# Values estimated by a neural network for materials that may not exist (not simulated directly)

[ML-HSE06] NaSr4Sc2B8O18ICl2 in P42nm, #102: estimated E_gap = 5.5 eV
[ML-r2SCAN+rVV10] amorphous B–Zn–Si–O (25 at.% B, 8.5 at.% Zn, 6.9 at.% Si and 59.7 at.% O) (remark: a learned potential made the glass): density (d) = 2.6 g/cm³
[ML-r2SCAN+rVV10] Ba2(BO3)I in P-3m1: E_f = -2.9 eV/atom
[ML-HSE06+D3] YSbOSe2 in C2/m, #12: ε_∞ = 10
[ML-r2SCAN+rVV10] nickel ditelluride (NiTe2) in P63mc, #186, (21-30)-oriented surface: WF = 4.8 eV
[ML-r2SCAN] amorphous Ti–Sr–O (27.5 at.% Ti, 8.7 at.% Sr and 63.8 at.% O) (remark: a learned potential made the glass): static dielectric constant ε_0 = 24
[ML-r2SCAN] GaTiAsO6 in Pna21, #33: α_V/3 at 300 K = 6 ×10⁻⁶ K⁻¹
[ML-HSE06] GaSbS4 in P2/m: ε_∞ = 7.4
[ML-r2SCAN] LuMn6Ge6 in P6/mmm, #191, (10-13)-oriented surface: O adsorption energy (r2SCAN) = -1.3 eV
[ML-r2SCAN+rVV10] bilayer VI (remark: this method failed a lab check): separation work = 0.26 J m⁻²
[ML-r2SCAN] SrCu2O2 in I41/amd, #141, neutral vacant Cu site, Cu-rich: formation energy E_f = 1.0 eV
[ML-r2SCAN] Li2AgF5 in C2/m, #12: E_f = -2.1 eV/atom
[ML-r2SCAN+rVV10] TbZn(110)/AlSb(110) (remark: this method failed a lab check): interface separation energy = 1.7 J m⁻²
[ML-r2SCAN] Fe3Ti in Pm-3m, #221: α_V/3 at 300 K = 10 ×10⁻⁶ K⁻¹
[ML-r2SCAN] Sr2Mg3Si4 in C2/m, #12, (40-1)-oriented surface: F adsorption energy (r2SCAN) = -2.5 eV
[ML-r2SCAN+rVV10] SiTe2(0001)/Ge3N4(10-10) (remark: this method failed a lab check): interface separation energy = 0.8 J m⁻²
[ML-HSE06+SOC] In0.3125Ga0.6875As0.125Sb0.875/InGaP (In fraction 0.25) heterostructure, pseudomorphic on InP(001) (remark: this method failed a lab check): E_v(first layer) - E_v(second layer) = 1.0 eV
[ML-HSE06+SOC] Al0.6875Ga0.3125As0.5P0.5/AlGaSb (Al fraction 0.4375) heterostructure, pseudomorphic on In0.625Ga0.375As0.4375P0.5625(001) (remark: this method failed a lab check): E_c(second layer) - E_c(first layer) = 0.3 eV
[ML-r2SCAN with HSE06 band edges] BiGaCr2S6 in P21/m, Bi on Cr's site, in the growth that favours it most (remark: further charges may be stable): formation energy ΔE_f with the Fermi level at the center of the bandgap = 1.1 eV
[ML-r2SCAN+U] ferric niobate (FeNbO4) in Pmmn, #59, (101)-oriented surface, from the bulk band edges: VBM depth below vacuum = 7.2 eV
[ML-r2SCAN+rVV10] Tl2LaPuTe4 in P2/m, #10: hole effective mass m_p* = 0.6 mₑ
[ML-HSE06] MgZnTeS in R3m, #160, vacant Te site (remark: further charges may be stable): ε(0/-1) − E_v = 1.9 eV
[ML-BEEF-vdW, on RPBE's structures] Rh7BiGe2 in I4/mmm, #139, (001)-oriented surface: H adsorption energy (BEEF-vdW) = -0.4 eV
[ML-r2SCAN] interface between LaNi3 and CdS(10-10): interface energy per unit area = -1.6 J m⁻²
[ML-r2SCAN+rVV10] (O2)PdF5 in P1, #1: E_f = -1.0 eV/atom
[ML-r2SCAN] Y3Ta4Si4 in Immm, #71, (110)-oriented surface: WF = 3.3 eV
[ML-r2SCAN] Ti6Co2Rh in Immm, #71, (010)-oriented surface: WF = 3.7 eV
[ML-r2SCAN with hybrid band edges] a-Hf0.7Sc0.3O1.85/Si3Ge gate stack (remark: a learned potential made the glass; this method failed a lab check): conduction-edge offset (insulator relative to the semiconductor) = 1.8 eV
[an ML model of a dielectric-dependent hybrid+SOC] Sr0.5Pb0.5Zr0.75Ti0.25O3/BaHf0.25Ti0.75O3 heterostructure, pseudomorphic on KTaO3(001) (remark: this method failed a lab check): E_c(second layer) - E_c(first layer) = -1.0 eV
[ML-HSE06+SOC] InP/Hg0.0625Zn0.125Cd0.8125Se heterostructure, pseudomorphic on InP(110) (remark: this method failed a lab check): E_v(first layer) - E_v(second layer) = 0.2 eV
[ML-r2SCAN+U] BaCu(SeO4)2 in R-3, #148, T/K = 300: phonon thermal conductivity of the isotopically pure crystal = 2.0 W m-1 K-1
[ML-HSE06] Rb6Ge2O7 in P21/c: estimated E_gap = 4.5 eV